Rough figures, taken from calculations and perturbed at random

{"compound": "β-Ga2O3", "system": "Li replacing a Ga atom paired with Si in place of one Ga atom", "method": "approximate HSE06", "charge-neutral pair binding energy [eV]": 4.36}
{"compound": "monoclinic HfO2", "system": "Nb substituting for Hf immediately neighbouring substitutional Sc on the Hf site", "method": "approximate HSE06", "0/-1 thermodynamic level (from VBM) [eV]": 4.02}